- hexagonal Ti3O (P63/mmc, #194), (0001) surface plane: ML-r2SCAN meta-GGA work function Φ 4.4 eV